Estimates, from a fitted model

# ML-estimated mean atomic volume [Å³ per atom]; ML-estimated bulk modulus [GPa]; ML-estimated Debye temperature [K]; ML-estimated heat of formation [eV/atom]; ML-estimated thermal conductivity [W m⁻¹ K⁻¹]
As3Ag4Cl13O36 [R3c], 15.94 17 190 -0.18 1.00
Rb2Cr4SrH4O16, 14.76 26 267 -1.81 1.43
Gd2W3O12, 14.81 73 295 -2.73 2.34
Li2FeP2O7, 11.31 65 516 -2.47 2.85
Au2Sb5Te2, 28.1 47 167 -0.08 0.88
Zr0.4Ti0.6P2O7, 14.03 69 520 -2.78 4.46
Rb4SiO4, 20.0 37 225 -2.29 0.84
AlSnN3, 10.72 200 632 -0.42 17.2